Machine-learned estimates follow: all values approximate what the named method would give, and none is a calculation or measurement. Some random noise has been added.

The estimated r2SCAN value of the dopant segregation energy for an interstitial Pd atom at the Si(110) face beneath a layer of Ir (remark: an idealized interface) is -1.29 eV.
With the estimated r2SCAN functional, the interfacial segregation energy for Al on a host lattice site at the Er3Si5/Si(110) interface (remark: an idealized interface) works out to about -0.9 eV.
We report the estimated HSE06 binding energy (separated minus paired, all defects neutral) for interstitial Sc with the H-on-Se substitution as its nearest neighbour in ZnSe (F-43m) as 1.8 eV.
The entry for a single Li interstitial immediately neighbouring the Zn interstitial in Si records the estimated HSE06 defect-pair binding energy (all species neutral, positive for attraction) as 1.0 eV.
Density functional theory with estimated HSE06 puts the complex binding energy (sum of the two neutral formation energies minus that of the neutral pair) for the first-neighbour pair formed by an extra F atom between lattice sites and an interstitial Nb atom in silicon at about 1.3 eV.
